Properties predicted by machine learning for real and hypothetical materials (not simulated directly):

When trigonal PuY<sub>2</sub>Te<sub>3</sub> in P-3m1, trigonal is calculated with ML-r²SCAN+rVV10, the R<sub>min</sub> at the reflectivity dip is 14.0 %.